Machine-learning estimates, not calculations

With estimated HSE06, we obtain for a B_Zr-H_i pair in m-ZrO2 a binding energy of the complex for E_F at the CBM (energy cost of separating the pair) of 0.89 eV.